Compound & Symmetry & System & Theory & Result \\
\hline
(013) LiNi$_{2}$HO$_{3}$ surface & Immm, #71 & from the bulk band edges & ML-hybrid DFT (HSE06) & E$_{vac}$ − E$_{VBM}$ 5.16 eV \\
(010) Rh$_{3}$Ni$_{2}$Si$_{3}$ surface & Cmcm, #63 & - & ML-DFT (r2SCAN) & surface energy 1.92 J/m2 \\